Surrogate-model predictions

compound, functional, remark, interfacial work of separation [J/m^2]
film of HfW₂ (111) on CaI₂ (0001), ML-r²SCAN+rVV10, this method failed a lab check: work of separation, 0.49